Machine-learning estimates, not calculations

Pm-3n V3Sn(110) on I-42m Zr3GeO8(001)
functional: ML-predicted r2SCAN+rVV10
remark: this method failed a lab check: work of separation
work of separation: 2.9 J/m²

P42/mnm RuO2(110) on Cmcm Nb2B3(010)
functional: ML-predicted r2SCAN+rVV10
work of separation: 4.8 J/m²

ZrRu(100) (Pm-3m)/Cs2HgO2(001) (I4/mmm) stack
functional: ML-predicted r2SCAN+rVV10
remark: this method failed a lab check: work of separation
work of separation: 0.8 J/m²

nickel(001)–Ca-terminated calcium stannate (010) (orthorhombic perovskite structure) interface
functional: ML-predicted r2SCAN+rVV10
remark: this method failed a lab check: a work of adhesion's change between two substrates
work of separation: 1.4 J/m²